Calculated results with some random noise added

| Crystal | Symmetry | Case | Method | Remark | Result |
|---|---|---|---|---|---|
| wurtzite GaN | - | O occupying one N site as a nearest neighbour of the Si-on-Ga substitution | approximate HSE06 | - | binding energy with the Fermi level at the valence band's top -0.83 eV |
| zinc-blende GaAs | - | nearest-neighbor pair of nitrogen replacing an arsenic atom and a gallium atom occupying an arsenic site | approximate HSE06 | at or just beyond a band edge in HSE06 | (+2/+1) level measured from the valence band maximum 0.37 eV |
| β-Si3N4 | - | interstitial H next to interstitial O | approximate HSE06 | - | binding energy (positive if they attract) (Fermi level at the valence band's top) 0.89 eV |
| w-AlN | - | zirconium atom occupying an aluminum site beside substitutional zinc on the aluminum sublattice | approximate HSE06 | - | charge-conserving binding energy for Zn_Al(0) + Zr_Al(+1) → Zn_Al–Zr_Al(+1) -0.28 eV |
| θ-Al2O3 | - | Mg on Al's site next to Mg on Al's site | approximate HSE06 | - | binding energy with pair and constituents neutral -0.43 eV |
| Hf0.5Zr0.5O2 in hafnia's polar orthorhombic form, with Hf and Zr in alternate (001) planes | - | Ga at a site normally held by Hf with Al on the Zr sublattice as its nearest neighbour | approximate HSE06 | the host may rearrange around Al_Zr–Ga_Hf(+1); the host may rearrange around Al_Zr–Ga_Hf(0) | thermodynamic +1/0 level above the valence band 1.04 eV |
| zinc-blende InP | - | Ga on the In site paired with a In vacancy in the -3 charge state | approximate r2SCAN | - | rate-limiting migration barrier (in all three dimensions) 2.64 eV |
| silicon | - | 1NN complex of a single Al atom replacing Si with the As_Si substitutional defect | approximate HSE06 | - | complex binding energy with E_F at mid-gap 0.58 eV |
| zinc-blende ZnS | - | 0 state of mobile interstitial Ru, unpaired electrons: 2 | approximate r2SCAN | - | diffusion barrier (in all three dimensions) 0.78 eV |
| c-In2O3 | - | Al on In's site next to C on O's site | approximate HSE06 | Al_In–C_O(+6) may not be converged | position of the +6/+4 level above the VBM 1.46 eV |
| zinc-blende SiGe | F-43m | nearest-neighbour pair of the P-on-Ge substitution and the B-on-Ge substitution, an ordered alloy | approximate HSE06 | - | binding energy, neutral complex from neutral partners 1.27 eV |
| rock-salt MgO | - | complex of titanium at a magnesium site and the oxygen vacancy | approximate HSE06 | - | depth of the +3/+2 level below the CBM 3.86 eV |
| 4H-SiC | - | C_Si substitutional defect with interstitial F as its nearest neighbour | approximate HSE06 | the host may rearrange around C_Si–F_i(0); C_Si–F_i can rearrange into a lower defect | binding energy (positive if they attract) (between neutral defects) 1.33 eV |
| monoclinic HfO2 | P21/c | Ti_Hf-N_i complex | approximate HSE06 | Ti_Hf–N_i(+5) may not be converged; Ti_Hf–N_i can rearrange into a lower defect; N_i can rearrange into a lower defect | binding energy with the Fermi level at the host's own trapped hole's level 1.09 eV |
| monoclinic Ga2O3 | - | complex of germanium substituting for gallium and titanium substituting for gallium | approximate HSE06 | - | +2/+1 level, VBM-referenced 3.57 eV |
| bixbyite Sc2O3 | - | diffusing He interstitials in charge state 0 | approximate r2SCAN | - | migration barrier (in all three dimensions) 0.88 eV |
| rutile TiO2 | - | interstitial Al atoms in charge state +3 | approximate r2SCAN | - | migration enthalpy (along [0 0 1]) 0.12 eV |
| hafnon, HfSiO4 | - | diffusing Ti interstitials [+2], unpaired electrons: 2 | approximate r2SCAN | - | rate-limiting migration barrier (along [0 0 1]) 0.19 eV |
| In0.5Ga0.5As, with In and Ga in alternate (001) planes (the real alloy is mostly random) | - | interstitial C, q = +2 | approximate r2SCAN | - | long-range migration barrier (within the (0 0 1) plane) 0.87 eV |
| Ge | Fd-3m | In migration by the vacancy mechanism, diamond-cubic, on Ge's site, paired with a vacancy of Ge, charge -1 | approximate r2SCAN | At the lowest form or the saddle a carrier is only weakly bound, and spreads over much of the supercell | activation energy for migration (in all three dimensions) 1.37 eV |
| Ir | - | Cu_Ir bound to a nearest-neighbour Ir vacancy, fcc | approximate r2SCAN | - | migration barrier (in all three dimensions) 2.32 eV |
| SnO2 | - | La on the Sn site paired with a Sn vacancy, q = -5, rutile | approximate r2SCAN | The guest and the vacancy have formal charges of one sign, so they may repel, and be kept together only by the definition | energy barrier for diffusion (excluding formation) (along [0 0 1]) 3.23 eV |
| diamond | - | Sn_C substitution paired with a H atom at an interstitial site | approximate HSE06 | - | energy of the +1/0 transition below the conduction band bottom 2.71 eV |
| crystalline InGaZnO4, with Ga and Zn ordered in rows | - | complex of lithium replacing a zinc atom and a hydrogen interstitial | approximate HSE06 | - | pair binding energy at total charge +1 0.32 eV |
| WSe2 | - | interstitial P atom, q = +1, bulk 2H | approximate r2SCAN | r2SCAN's barrier changed by +0.12 eV from the smaller supercell to the larger, so it may not be converged in the cell's size; At the lowest form or the saddle a carrier is only weakly bound, and spreads over much of the supercell | energy barrier for diffusion (excluding formation) (within the (0 0 1) plane) 1.98 eV |
| ZnTe | F-43m | complex of a Te vacancy and a V_Te vacancy | approximate HSE06 | v_Te–v_Te can rearrange into a lower defect; v_Te can rearrange into a lower defect | charge-conserving binding energy for v_Te(0) + v_Te(0) → v_Te–v_Te(0) 0.68 eV |
| α-quartz SiO2 | - | P on Si's site next to interstitial H | approximate HSE06 | the host may rearrange around P_Si–H_i(-2) | pair binding energy (P_Si(-1) + H_i(-1) → P_Si–H_i(-2)) -0.02 eV |
| monoclinic ZrO2 | P21/c | Al-on-Zr substitution immediately neighbouring substitutional Ga on the Zr site | approximate HSE06 | - | binding energy for E_F pinned at the conduction band's bottom -0.06 eV |
| hexagonal La2O3 | - | Sr on La's site next to interstitial H | approximate HSE06 | the host may rearrange around Sr_La–H_i(+1); the host may rearrange around Sr_La(+1) | pair binding energy for a Fermi level at the host's own trapped hole's level 0.32 eV |
| wurtzite BeO | - | Li_Be-Li_Be complex | approximate HSE06 | - | binding energy (attraction positive) for Li_Be(0) + Li_Be(0) → Li_Be–Li_Be(0) 0.29 eV |
| litharge-type SnO | - | Pt in interstitial configuration [0] | approximate r2SCAN | - | migration barrier (within the (0 0 1) plane) 0.9 eV |
| quartz-type GeO2 | - | V_O defect adjacent to a vacancy on the O sublattice | approximate HSE06 | v_O–v_O(+2) may not be converged | binding energy (positive if they attract) (v_O(0) + v_O(+2) → v_O–v_O(+2)) 0.22 eV |